the Sn2ZnO5(1 0 0) surface (Cmcm) (from the bulk band edges) was studied in ML-HSE06, where its ionization potential equals 7.15 eV.